Surrogate-model predictions

{"compound": "tantalum nitride (101̄1) (P6̄2m)/nickel diantimonide (010) (Pnnm) junction", "method": "ML-r2SCAN+rVV10", "ideal work of separation [J m-2]": 1.75}
{"compound": "molybdenum monocarbide (112̄0) (P6̄m2)/scandium trialuminide (110) (Pm3̄m) junction", "method": "ML-r2SCAN+rVV10", "ideal work of separation [J m-2]": 3.17}
{"compound": "Cmc21 MoP2(111) on Im-3m Mo(111)", "method": "ML-r2SCAN+rVV10", "ideal work of separation [J m-2]": 4.11}
{"compound": "titanium diantimonide (101) (I4/mcm)/Hf₂Ge (112) (I4/mcm) junction", "method": "ML-r2SCAN+rVV10", "ideal work of separation [J m-2]": 2.54}
{"compound": "mercury polonide (100) (Fm3̄m)/lead telluride (100) (Fm3̄m) junction", "method": "ML-r2SCAN+rVV10", "remark": "this method failed a lab check: work of separation", "ideal work of separation [J m-2]": 0.82}
{"compound": "silver gallium sulfide (101) (I4̄2d)/lanthanum oxybromide (001) (P4/nmm) junction", "method": "ML-r2SCAN+rVV10", "ideal work of separation [J m-2]": 0.23}
{"compound": "tungsten (110) (Im3̄m)/ZrRh₃ (100) (Pm3̄m) junction", "method": "ML-r2SCAN+rVV10", "ideal work of separation [J m-2]": 5.58}
{"compound": "zinc selenide (110) (F4̄3m)/barium hexafluorogermanate (112̄0) (R3̄m) junction", "method": "ML-r2SCAN+rVV10", "ideal work of separation [J m-2]": 0.2}